| Crystal | Space group | Functional | ρλ figure of merit along the worst transport axis [×10⁻¹⁶ Ω m²] |
|---|---|---|---|
| monoclinic Sr₃PdSn₃ | C2/m | ML-r²SCAN | 81 |
| orthorhombic DyHoIn₂Pd₂ | Amm2 | ML-r²SCAN | 24.6 |